formula  space group  system  functional  remark  (+/0) defect level above the top of the valence band [eV]
AsCaPSi  Cc  P-site vacancy  ML-HSE06  further charges may be stable  0.94
BaMgSnWO6  R3m  interstitial Cu  ML-HSE06  further charges may be stable  2.59
zinc tin antimonide (ZnSnSb2)  I-42d  substitutional Os impurity at the Zn site  ML-HSE06  further charges may be stable  0.19
BaO8P2Zn2  R-3  substitutional Se impurity at the P site  ML-HSE06  further charges may be stable  3.72
ZnBeSe2  Cm  interstitial H  ML-DD-RSH-CAM  further charges may be stable  1.73
barium magnesium tungstate (Ba2MgWO6)  Fm-3m  substitutional La impurity at the Ba site  ML-HSE06  further charges may be stable  3.78
Hf3N2O3  Cm  O-site vacancy  ML-r2SCAN with HSE06 band edges  further charges may be stable  2.89
Ca9Mn2N8  Cm  Mn-on-Ca antisite  ML-r2SCAN with HSE06 band edges  further charges may be stable  0.81
ordered Ba1.5Sr0.5ZnWO6  R3m  substitutional Y impurity at the Sr site  ML-HSE06  further charges may be stable  3.87
B6O12U  R-3  interstitial H  ML-HSE06  further charges may be stable  2.58
ordered Cd0.8Mg0.2S  I-4m2  S self-interstitial  ML-HSE06  further charges may be stable  0.60
Hg2MgS3  Cmc2_1  interstitial H  ML-DD-RSH-CAM  further charges may be stable  2.17
B5N3O3  P-62m  substitutional C impurity at the O site  ML-r2SCAN with HSE06 band edges  further charges may be stable  1.01
Tl2Zn3Te4  Ibam  Te vacancy  ML-HSE06  further charges may be stable  0.59
C6H4N4O3Mg  P2_1/c  H-site vacancy  ML-HSE06  further charges may be stable  2.38
ZnGa3SeN3  P1  N vacancy  ML-r2SCAN with HSE06 band edges  further charges may be stable  2.45
AsCa  P-62m  substitutional C impurity at the As site  ML-HSE06  further charges may be stable  0.28
Ga3P4Sc  P-43m  substitutional Co impurity at the Ga site  ML-r2SCAN with HSE06 band edges  further charges may be stable  0.21
strontium sulfate (SrSO4)  Pnma  O self-interstitial  ML-r2SCAN with HSE06 band edges  further charges may be stable  1.45
CdP2Zn2  Pnma  substitutional Mg impurity at the Zn site  ML-r2SCAN with HSE06 band edges  further charges may be stable  0.01
Cd2HgO3  R-3m  substitutional La impurity at the Hg site  ML-r2SCAN with HSE06 band edges  further charges may be stable  1.24
TlTaS3  Pnma  P on Tl's site  ML-r2SCAN with HSE06 band edges  further charges may be stable  1.00
barium germanate (BaGeO3)  C2/c  substitutional Co impurity at the Ge site  ML-r2SCAN with HSE06 band edges  further charges may be stable  1.16
LiBaSb  P63/mmc  Ba on Sb's site  ML-r2SCAN+rVV10 with HSE06 band edges  further charges may be stable  0.79
AgZn2AlO4  I-42m  Fe on Zn's site  ML-DD-RSH-CAM  further charges may be stable  2.21
ZnS  F-43m  Cr on Zn's site  ML-r2SCAN with HSE06 band edges  further charges may be stable  1.15
Cu2HgIn2S5  Cm  substitutional Cl impurity at the S site  ML-HSE06  further charges may be stable  0.70
Ba2Li14O9  P-3  substitutional Ca impurity at the Ba site  ML-DD-RSH-CAM  further charges may be stable  1.59
Cu2CdGeTe2Se2  Fmm2  In on Cd's site  ML-HSE06  further charges may be stable  0.63
boron suboxide (B6O)  R-3m  interstitial H  ML-r2SCAN with HSE06 band edges  further charges may be stable  2.63
AuLaS2  Pbcm  Au-on-S antisite  ML-HSE06  further charges may be stable  1.27
ordered MgSe0.5S0.5  P3m1  Se-on-Mg antisite  ML-r2SCAN+rVV10 with HSE06 band edges  further charges may be stable  1.10